Predictions of a model fitted to DFT for materials that may not exist (not calculations):

With ML-r²SCAN+rVV10, we obtain for a film of Y(0001) on LaAlO3(11−20) (rhombohedral perovskite structure) (remark: this method failed a lab check) a reversible work per unit area to separate the interface into two free surfaces of 1.95 J m-2.
Calculations on a film of K(110) on SrHfO3(001) (orthorhombic perovskite structure) with ML-r²SCAN+rVV10 (remark: this method failed a lab check) yield a reversible work per unit area to separate the interface into two free surfaces of 0.51 J m-2.
With ML-r²SCAN+rVV10, we obtain for Co(0001) on Si-ended Mo3Si(110) (A15 structure) (remark: this method failed a lab check) a reversible work per unit area to separate the interface into two free surfaces of 3.87 J m-2.
With ML-r²SCAN+rVV10, we obtain for a film of Au(111) on Al-terminated Ti2AlC(0001) (211 MAX structure) (remark: this method failed a lab check) a reversible work per unit area to separate the interface into two free surfaces of 2.97 J m-2.
With ML-r²SCAN+rVV10, we obtain for Cu(001) on Al-ended Ta2AlC(0001) (211 MAX structure) (remark: this method failed a lab check) a reversible work per unit area to separate the interface into two free surfaces of 3.73 J m-2.
Calculations on a film of Zn(0001) on Sc2Si2O7(110) (thortveitite structure) with ML-r²SCAN+rVV10 (remark: this method failed a lab check) yield a reversible work per unit area to separate the interface into two free surfaces of 0.46 J m-2.
With ML-r²SCAN+rVV10, we obtain for a film of Ni(111) on Mo2N(101) (anti-anatase structure) (remark: this method failed a lab check) a reversible work per unit area to separate the interface into two free surfaces of 3.74 J m-2.
With ML-r²SCAN+rVV10, we obtain for Cu(001) on YVO4(110) (zircon structure) (remark: this method failed a lab check) a reversible work per unit area to separate the interface into two free surfaces of 0.84 J m-2.
With ML-r²SCAN+rVV10, we obtain for a film of Rh(001) on ZrO2(210) (polar orthorhombic hafnia structure) (remark: this method failed a lab check) a reversible work per unit area to separate the interface into two free surfaces of 1.71 J m-2.
Calculations on a film of Au(001) on Nb2O5(110) (B-type pentoxide structure) with ML-r²SCAN+rVV10 (remark: this method failed a lab check) yield a reversible work per unit area to separate the interface into two free surfaces of 0.72 J m-2.
With ML-r²SCAN+rVV10, we obtain for Al3Sc(111) on RuSi(110) (caesium chloride structure) (remark: this method failed a lab check) a reversible work per unit area to separate the interface into two free surfaces of 2.92 J m-2.
Calculations on a film of AgMg(110) on NbB(111) (CrB structure) with ML-r²SCAN+rVV10 (remark: this method failed a lab check) yield a reversible work per unit area to separate the interface into two free surfaces of 2.55 J m-2.
Calculations on TiN(001) on B-ended HfB2(0001) (aluminium diboride structure) with ML-r²SCAN+rVV10 (remark: this method failed a lab check) yield a reversible work per unit area to separate the interface into two free surfaces of 2.95 J m-2.
Calculations on TiN(001) on Bi2O3(−101) (bismite structure) with ML-r²SCAN+rVV10 (remark: this method failed a lab check) yield a reversible work per unit area to separate the interface into two free surfaces of 1.00 J m-2.
With ML-r²SCAN+rVV10, we obtain for a film of Pt(001) on SiO2(001) (α-cristobalite structure) (remark: this method failed a lab check) a reversible work per unit area to separate the interface into two free surfaces of 1.74 J m-2.